# Surrogate-model predictions for materials that may not exist (not calculations)

## Ti₄Zn (space group I4/mmm)
ML-r2SCAN results
average interband ε₂ between 800 and 2500 nm: 38.7